Surrogate-model predictions

Compound  Functional  Remark  Work of separation [J/m²]
MoP(10-11) [P-6m2]/HgCdO2(100) [C2/m] stack  estimated r2SCAN+rVV10  this method failed a lab check: work of separation  2.09
Ru(0001)/V2C(110)  estimated r2SCAN+rVV10  this method has passed no lab check, and failed one on pairs that react  5.24
RuAl(110) [Pm-3m]/Ba3MgNb2O9(01-11) [P-3m1] stack  estimated r2SCAN+rVV10  this method failed a lab check: work of separation  1.64
Nb3Sn(100) [Pm-3n]/NdSe2(100) [P21/c] stack  estimated r2SCAN+rVV10  this method failed a lab check: work of separation  1.92
Zr3Si(100) [P42/n]/BaCu2O2(001) [I41/amd] stack  estimated r2SCAN+rVV10  this method failed a lab check: work of separation  2.87
TaIrTe4(001) [Pmn21]/Cr5B3(112) [I4/mcm] stack  estimated r2SCAN+rVV10  -  2.03
Mg(10-11) [P63/mmc]/MgF2(110) [P42/mnm] stack  estimated r2SCAN+rVV10  this method failed a lab check: work of separation  0.68
Al3Sc(111)/Ti-terminated PbTiO3(100)  estimated r2SCAN+rVV10  this method failed a lab check: a work of adhesion's change between two substrates  1.51
Ir(110) [Fm-3m]/NbN(10-10) [P-6m2] stack  estimated r2SCAN+rVV10  -  3.19
Pnma LaGaO3(001) on Pm-3m PbTiO3(110)  estimated r2SCAN+rVV10  -  2.86
P63/mcm Y5Ge3(10-10) on I-4 BPO4(100)  estimated r2SCAN+rVV10  this method failed a lab check: work of separation  1.35
Sn(101) [I41/amd]/Ti5Si3(10-11) [P63/mcm] stack  estimated r2SCAN+rVV10  -  2.57
NdPt2(111) [Fd-3m]/PdCoO2(01-12) [R-3m] stack  estimated r2SCAN+rVV10  -  3
Fm-3m Rb2O(111) on F-43m ZnSe(111)A  estimated r2SCAN+rVV10  -  0.44
Pm-3m Ni3Si(110) on P213 RuSi(110)  estimated r2SCAN+rVV10  this method failed a lab check: work of separation  4.98
Pt3Si(110) [C2/m]/NbTe4(100) [P4/mcc] stack  estimated r2SCAN+rVV10  -  1.35
Mo3Te4(10-11) [R-3]/Ba3V2O8(0001) [R-3m] stack  estimated r2SCAN+rVV10  this method failed a lab check: work of separation  0.35
Pb(111) on BaWO4(101) (scheelite structure)  estimated r2SCAN+rVV10  this method failed a lab check: a work of adhesion's change between two substrates  0.38
Ba2Nb5O9(001) [P4/mmm]/LaAsTe(101) [Pnma] stack  estimated r2SCAN+rVV10  this method failed a lab check: work of separation  0.97
NiB(110) [Cmcm]/MnF2(100) [P42/mnm] stack  estimated r2SCAN+rVV10  this method failed a lab check: work of separation  0.7
Be(0001)/W2C(101)  estimated r2SCAN+rVV10  this method has passed no lab check, and failed one on pairs that react  3.6
Ti4O5(101) [I4/m]/TiW(111) [Fd-3m] [bcc (111)] stack  estimated r2SCAN+rVV10  -  4.57
ScSb(100) [Fm-3m]/BaS(100) [Fm-3m] stack  estimated r2SCAN+rVV10  this method failed a lab check: work of separation  0.45
CuSe2(101) [Pnnm]/Ba2NF(10-14) [R-3m] stack  estimated r2SCAN+rVV10  this method failed a lab check: work of separation  1.08